{"formula": "CdMgMnSe4Zn", "sg": "P-1", "case": "(010) slab, from the bulk band edges", "xc": "ML-r²SCAN", "VBM depth below vacuum [eV]": 6.0}
{"formula": "Sr2FeO3Br bilayer", "xc": "ML-r2SCAN+rVV10", "remark": "this method failed a lab check", "reversible work of separation per unit interface area [J/m^2]": 0.32}
{"formula": "Fe2O3(0001) (R-3c)/Al2O3(0001) (R-3c) stack, fit 2", "xc": "ML-r2SCAN+rVV10 with HSE06 band edges", "valence band step from Al2O3 to Fe2O3 [eV]": 0.8}
{"formula": "F5KPd", "sg": "P2_12_12_1", "xc": "ML-r²SCAN", "hole effective mass m_h* [m0]": 10}